| compound | method | unrelaxed W_sep [J/m2] |
|---|---|---|
| Pt(100)/monolayer GeSe contact | ML-r2SCAN+rVV10 | 3.01 |
| Hf(0001)/monolayer MoSe₂ contact | ML-r2SCAN+rVV10 | 2.11 |
| TiC(100)/monolayer ZrS₂ contact | ML-r2SCAN+rVV10 | 0.63 |
| Bi(011̄2)/monolayer MoTe₂ contact | ML-r2SCAN+rVV10 | 0.36 |
| Ag(110)/monolayer PdSe₂ contact | ML-r2SCAN+rVV10 | 1.00 |
| monolayer Bi2Se3 on Zn(10-10) | ML-r2SCAN+rVV10 | 0.42 |
| monolayer ZrS3 on TiTe2 | ML-r2SCAN+rVV10 | 0.28 |
| TiN(110)/monolayer ZrS₃ contact | ML-r2SCAN+rVV10 | 2.94 |
| Cu(110)/monolayer MoS₂ contact | ML-r2SCAN+rVV10 | 1.13 |
| Cd(0001)/monolayer Bi₂Te₃ contact | ML-r2SCAN+rVV10 | 0.47 |
| Os(0001)/monolayer PtSe₂ contact | ML-r2SCAN+rVV10 | 1.75 |
| monolayer Sb2Te3 on ZrSiTe | ML-r2SCAN+rVV10 | 0.28 |
| Ta₂Se/monolayer MoSSe (S side down) contact | ML-r2SCAN+rVV10 | 0.37 |
| Ti(112̄0)/monolayer phosphorene contact | ML-r2SCAN+rVV10 | 6.99 |
| Pb(111)/monolayer MoSSe (S side down) contact | ML-r2SCAN+rVV10 | 0.46 |
| monolayer PtTe2 on ZrSiTe | ML-r2SCAN+rVV10 | 0.29 |